Neural-network predictions for known or invented materials (not calculations).

1. Zr5Sc5B2N8 (space group I4/m): ML-r2SCAN (remark: without LO-TO splitting) top zone-centre optical mode 683 cm^-1
2. MgCaAl2O5 (space group P-1): ML-r²SCAN+U (remark: without LO-TO splitting) top zone-centre optical mode 874 cm^-1
3. CaBeB2O5 (space group P21/c): ML-r2SCAN (remark: without LO-TO splitting) top zone-centre optical mode 1442 cm^-1
4. LaSc3O6 (space group Pmmn): ML-r2SCAN (remark: without LO-TO splitting) top zone-centre optical mode 683 cm^-1